The (01-15) surface of BaSi(BO3)2 (R-3) (from the bulk band edges) was studied in ML-DFT-r2SCAN, where its ionization energy equals 6.89 eV.
Within ML-DFT-HSE06, the monoclinic Se3Ti (10-1) surface (P21/m, No. 11) (from the bulk band edges) is found to have an ionization energy of 5.09 eV.
Within ML-DFT-r2SCAN, the hexagonal ordered SrAgAs0.5P0.5 (0001) surface (P-6m2, No. 187) (from the bulk band edges) is found to have an ionization energy of 1.72 eV.
Within ML-DFT-HSE06, the ThCr2Si2-type BaCu2S2 (100) surface (from the bulk band edges) is found to have an ionization energy of 4.14 eV.